ML-r2SCAN+rVV10 gives a-B-Ti-Si (32 at.% Ti and 19 at.% Si, balance B, 2.115 g/cc) (remark: a learned potential made the glass) a Young's modulus of 204 GPa. ML-HSE06 + spin-orbit coupling predicts that the InAlAs (In content 12.5%)–Al0.3125Ga0.6875As0.8125P0.1875 heterointerface (substrate: GaAs(001)) (remark: this method failed a lab check) has a ΔE_v (In0.125Al0.875As relative to Al0.3125Ga0.6875As0.8125P0.1875) of -0.20 eV. an ML model of the study of adsorption in HSE06 (starting from r2SCAN's structures) predicts that a (1 0 4) slab of AgCoAl2 in P4/mmm, No. 123 has a HSE06 ΔE_ads(H) of -0.39 eV. ML-HSE06 hybrid DFT predicts that a silicon vacancy (V_Si) in Tl2Si2O5 in R32, No. 155 (remark: further charges may be stable) has an acceptor ionization energy (0/1-) of 1.39 eV. ML-r2SCAN+rVV10 with HSE06 band edges predicts that cubic ZnS (110) grown on tetragonal MgGeP2 (100) has a ΔE_v (ZnS relative to MgGeP2) of -0.89 eV. ML-r2SCAN+rVV10 predicts that rhombohedral NaBiO3 (0001)/tetragonal ZnGa2Te4 (100) (remark: this method failed a lab check) has an ideal work of separation (W_sep) of 0.18 J m⁻². ML-r2SCAN meta-GGA gives TiC6 in P6/mmm, No. 191 an electrical resistivity at 300 K of 19.2 uOhm cm. ML-r2SCAN+rVV10 predicts that SrZnOSe in P6_3mc, No. 186 has an effective mass of holes of 0.97 m_0.